Estimates, from a fitted model

# ML-estimated highest Γ-point phonon frequency [cm⁻¹]; ML-estimated Debye temperature [K]; ML-estimated total thermal conductivity [W/(m K)]
Ge3Cl2B2 832 300 6.0
BaKS2O8 1214 310 1.60
CoCs2Br6 246 110 0.55
TaRbSN 691 240 7.2
Mo0.64Ta0.36Se2 326 230 7.9
In0.94Cs0.06TeBr 224 130 0.68
Ba2Nb2WO10 951 330 1.60
Na4W5O17 979 290 2.42
Hg3ZrNCl4 687 150 0.55
Be3P2 677 750 19.6
Na2ZnW2O8 942 300 1.61
SnCs2F6 564 170 1.68
Eu0.2Sr0.8AlGeH 1081 310 2.49
Ca3TeO6 732 520 3.40
CaHBrO 2436 260 2.99
Cd(AsO2)2 783 250 1.79
Na0.89Pt3.8Ga0.2P12 (Im-3) 487 360 6.3
Nb3FeBr10 325 160 0.92
TlZr2Si 380 290 22.8
SrGe6 (Pm-3m) 222 280 7.0
Cs3SbSe4 245 110 0.56
PbO0.62S0.38 369 160 1.72
Mg2Ta1.5As0.5O7 962 490 2.21
Nb3Ba4KB2O15 1227 380 1.33
SrCo2AsSbO8 892 380 2.14
As4Sn3 198 240 12.5
C2EuLi2O6 1429 430 2.81
Pt3In2Cs8I26 185 100 0.368
Cu3SnAl 299 300 48.7
W2CoN2O8 1279 290 2.15
Na5Nd4Si4O16F 969 480 1.57
CTe 774 210 8.8